Machine-learning estimates, not calculations

cubic scandium(III) oxide, C-Ge pair (C(O)–Ge(Sc))
functional: ML-estimated HSE06
remark: shallow levels aren't counted
E(-1/-3) - E_VBM: 5.01 eV

carbon in Fd-3m, S-Zr pair (S(C)–Zr(C))
functional: ML-predicted HSE06
binding energy E_b (S(C) (q = -1) + Zr(C) (q = 0) + e⁻ → (S(C)-Zr(C)) (q = -2), positive means attraction): 1.62 eV

germanium, Al-Ni pair (Al(Ge)–Ni(i))
functional: ML-estimated HSE06
binding energy E_b (Al(Ge) (q = -1) + Ni(i) (q = 0) + h⁺ → (Al(Ge)-Ni(i)) (q = 0), positive means attraction): 0.46 eV

2H-WSe2 in P63/mmc, Ba on W's site next to Ta on W's site
functional: surrogate HSE06
binding energy E_b (Ba(W) (q = -1) + Ta(W) (q = -1) → (Ba(W)-Ta(W)) (q = -2), positive means attraction): -0.1 eV

HfO2 in Pca21, F on O's site next to Se on O's site
functional: ML-HSE06
binding energy E_b (F(O) (q = +1) + Se(O) (q = +2) → (F(O)-Se(O)) (q = +3), positive means attraction): -0.07 eV

In2O3 in Ia-3, Ba migration by the interstitial mechanism, bixbyite, charge +2
functional: ML-HSE06
migration barrier: 1.79 eV

boron nitride in F-43m, Si-Zr pair (Si(N)–Zr(B))
functional: ML-predicted HSE06
binding energy E_b (neutral defects, positive means attraction): 3.55 eV

CuAu-type InGaAs2, K-Si pair (K(In)–Si(Ga)), ordered alloy
functional: ML-estimated HSE06
binding energy E_b (K(In) (q = -1) + Si(Ga) (q = +1) → (K(In)-Si(Ga)) (q = 0), positive means attraction): 0.53 eV

rutile GeO2 in P42/mnm, Si on Ge's site next to interstitial Co
functional: estimated HSE06
binding energy E_b (Si(Ge) (q = 0) + Co(i) (q = +1) → (Si(Ge)-Co(i)) (q = +1), positive means attraction): 0.14 eV

bulk 2H-tungsten disulphide, interstitial Zr diffusion, neutral charge state
functional: ML-estimated r2SCAN
migration barrier: 1.46 eV

α-calcium difluoride, Hf-F pair (Hf(Ca)–F(i))
functional: surrogate HSE06
binding energy E_b (Hf(Ca) (q = +2) + F(i) (q = -1) → (Hf(Ca)-F(i)) (q = +1), positive means attraction): 1.24 eV

wurtzite GaN in P63mc, W on Ga's site next to interstitial H
functional: estimated HSE06
remark: shallow levels aren't counted
E_CBM - E(+3/+2): 2.33 eV

4H-SiC in P63mc, P on C's site next to Te on C's site
functional: surrogate HSE06
binding energy E_b (P(C) (q = +1) + Te(C) (q = +2) → (P(C)-Te(C)) (q = +3), positive means attraction): -0.91 eV

zinc telluride, vacancy-assisted diffusion of substitutional W on Zn sites, 2- charge state
functional: ML-predicted r2SCAN
migration barrier: 1.63 eV

zinc-blende SiGe, La-H pair (La(Ge)–H(i)), ordered alloy
functional: estimated HSE06
binding energy E_b (La(Ge) (q = 0) + H(i) (q = -1) → (La(Ge)-H(i)) (q = -1), positive means attraction): 0.68 eV

hexagonal lanthanum(III) oxide, interstitial P diffusion, 1+ charge state
functional: ML-estimated HSE06
migration barrier: 1.12 eV